Machine-learning estimates, not calculations

wurtzite GaN (P63mc), Ca on Ga's site next to W on Ga's site | estimated DFT-HSE06 (remark: shallow levels aren't counted) | transition level ε(2+/1+) measured from the VBM 1.71 eV